Surrogate-model predictions

formula  space group  system  functional  remark  result
diamond cubic Si  Fd-3m  complex of substitutional Sb on the Si site and the Co_i defect at nearest-neighbour separation  ML-HSE06  -  association energy for Sb_Si(+1) + Co_i(+1) → Sb_Si–Co_i(+2) -0.46 eV
monoclinic HfO2  P21/c  Ni interstitial beside B on the Hf site  surrogate HSE06  -  energy lowering upon pairing, B_Hf(-2) + Ni_i(-1) → B_Hf–Ni_i(-3) 1.96 eV
wurtzite GaN  P63mc  beryllium at a gallium site paired with an extra, interstitial copper atom  ML-HSE06  -  reaction energy gain for Be_Ga(-1) + Cu_i(+1) → Be_Ga–Cu_i(0) 1.38 eV
4H-SiC  -  nearest-neighbour pair of the C interstitial and a single F atom replacing C  estimated HSE06  -  binding energy associated with F_C(+1) + C_i(+1) → F_C–C_i(+2) 2.88 eV
alpha-quartz SiO2  P3221  Sn on Si's site next to interstitial N  ML-HSE06  shallow levels aren't counted  transition level below conduction band (+1/0) 5.2 eV
germanium  -  complex of As on the Ge site and substitutional Te on the Ge sublattice  ML-estimated HSE06  shallow levels aren't counted  distance of the +2/+1 level below the conduction band 0.54 eV
ZnSe  -  vacancy-mediated P_Zn (V_Zn partner), q = -1, zinc-blende  ML-predicted r2SCAN  -  rate-limiting migration barrier 1.9 eV
beta-Ga$_2$O$_3$  -  beryllium-on-gallium substitution adjacent to vanadium at an interstitial site  ML-predicted HSE06  shallow levels aren't counted  transition level below conduction band (+1/0) 0.42 eV
ZrO2  P42/nmc  interstitial Au atom [+2], tetragonal  ML-r2SCAN  -  hopping barrier for long-range diffusion 1.88 eV
wurtzite AlN  -  1NN complex of the Cl-on-N substitution with substitutional Mg on the Al site  ML-estimated HSE06  shallow levels aren't counted  ε(+1/0) referenced to the valence band edge 5.26 eV
zinc-blende InP  -  complex of Al on the In site and a Na atom at an interstitial site  ML-estimated HSE06  -  binding energy (positive if they attract) (between neutral defects) -0.03 eV
zinc-blende GaP  -  nearest-neighbour pair of the Zr-on-Ga substitution and Zn substituting for Ga  ML-predicted HSE06  -  binding energy (positive if they attract) (Zn_Ga(-1) + Zr_Ga(+1) → Zn_Ga–Zr_Ga(0)) 0.43 eV
alpha-Al2O3  R-3c  Be on Al's site next to interstitial H  estimated HSE06  -  binding energy of the pair in charge state +2 0.38 eV
La2O3  P-3m1  vacancy-assisted Ba on La sites (with V_La) [-4], hexagonal  ML-predicted r2SCAN  -  migration barrier 1.99 eV